Estimated by a model fitted to DFT

| compound | system | method | remark | position of the -1/-3 level above the VBM [eV] |
|---|---|---|---|---|
| monoclinic HfO2 | substitutional Mg on the Hf site paired with P at a site normally held by Hf at nearest-neighbour distance | ML-HSE06 | shallow levels aren't counted | 4.46 |